These calculated values have been blurred a little, so none is exact

compound; space group; system; method; remark; transition level above valence band (+4/+2) [eV]
wurtzite ZnO; P63mc; complex of the Si_Zn substitutional defect and Sn substituting for Zn at nearest-neighbour separation; approximate HSE06; Si_Zn–Sn_Zn(+4) may not be converged; 1.29